# ML estimates for materials that may not exist

## LaRh2/AlP(110)
ML-r2SCAN with HSE06 band edges results
remark: this method failed a lab check
electron injection barrier: 0.69 eV

## ZrGe2/Ge(111)
ML-r2SCAN with HSE06 band edges results
remark: this method failed a lab check
electron injection barrier: 0.53 eV

## YB2/AlN(000-1)
ML-r2SCAN with HSE06 band edges results
remark: this method failed a lab check
electron injection barrier: 1.20 eV

## Y3Si5/c-BN(001)
ML-r2SCAN with HSE06 band edges results
remark: this method failed a lab check
electron injection barrier: 3.31 eV

## V3Sb on 3C-SiC(001)
ML-r2SCAN with HSE06 band edges results
remark: this method failed a lab check
electron injection barrier: 0.32 eV

## Ca5Au2 on AlGaN2(0001)
ML-r2SCAN with HSE06 band edges results
remark: this method failed a lab check
electron injection barrier: 1.19 eV

## TaSi2/Ge(100)
ML-r2SCAN with HSE06 band edges results
remark: this method failed a lab check
electron injection barrier: 0.57 eV

## YPb2/4H-SiC(000-1)
ML-r2SCAN with HSE06 band edges results
remark: this method failed a lab check
electron injection barrier: 2.10 eV

## TaPd3/CdSe(000-1)
ML-r2SCAN with HSE06 band edges results
remark: this method failed a lab check
electron injection barrier: 0.25 eV

## Ni2B/InGaAs2(110)
ML-r2SCAN with HSE06 band edges results
remark: this method failed a lab check
electron injection barrier: -0.13 eV

## Nb5Si3/α-Ga2O3(0001)
ML-r2SCAN with HSE06 band edges results
remark: this method failed a lab check
electron injection barrier: 0.53 eV

## Mo2N/diamond(100)
ML-r2SCAN with HSE06 band edges results
remark: this method failed a lab check
electron injection barrier: 4.32 eV

## ScRh/Si(100), with segregated Pd
ML-r2SCAN with HSE06 band edges results
remark: this method failed a lab check
electron injection barrier: 0.37 eV

## Cr3Si/4H-SiC(000-1)
ML-r2SCAN with HSE06 band edges results
remark: this method failed a lab check
electron injection barrier: 1.34 eV

## ErSi/6H-SiC(0001)
ML-r2SCAN with HSE06 band edges results
remark: this method failed a lab check; 4f levels left out
electron injection barrier: 0.89 eV

## CuS/GaAs(100)
ML-r2SCAN with HSE06 band edges results
remark: this method failed a lab check
electron injection barrier: 0.79 eV

## AuPb2/diamond(100)
ML-r2SCAN with HSE06 band edges results
remark: this method failed a lab check
electron injection barrier: 4.34 eV

## ZrSi/Ge(100)
ML-r2SCAN with HSE06 band edges results
remark: this method failed a lab check
electron injection barrier: 0.48 eV

## OsB2 on Si(110)
ML-r2SCAN with HSE06 band edges results
remark: this method failed a lab check
electron injection barrier: 0.58 eV

## Mo2B/Si(111)
ML-r2SCAN with HSE06 band edges results
remark: this method failed a lab check
electron injection barrier: 0.50 eV

## ScAg/6H-SiC(000-1)
ML-r2SCAN with HSE06 band edges results
remark: this method failed a lab check
electron injection barrier: 1.14 eV

## NiGa/Si(110), with segregated Be
ML-r2SCAN with HSE06 band edges results
remark: this method failed a lab check
electron injection barrier: 0.54 eV

## ErGa2/Si(111)
ML-r2SCAN with HSE06 band edges results
remark: this method failed a lab check; 4f levels left out
electron injection barrier: 0.30 eV

## ZrH/GaP(100)
ML-r2SCAN with HSE06 band edges results
remark: this method failed a lab check
electron injection barrier: 1.01 eV